ML estimates for real and hypothetical materials (not calculations)

ML-HSE06 + spin-orbit coupling predicts that the GaSb0.125As0.875–In0.1875Al0.8125As0.1875Sb0.8125 heterointerface, coherently strained to (110)-oriented InAs0.8125Sb0.1875 (remark: this method failed a lab check) has a CBM of the second layer relative to the first layer of 1.48 eV. ML-r²SCAN+rVV10 gives ordered Ca10As2Se3.5S3.5 (P21) (remark: without LO-TO splitting) a highest optical phonon frequency at Γ of 300 cm-1. ML-HSE predicts that CaGe4Se5 (P1) has a predicted Eg of 1.15 eV. ML-r²SCAN predicts that the (10-10) surface of CaHfRu6B4 (P31m) has a surface energy σ of 2.27 J m-2.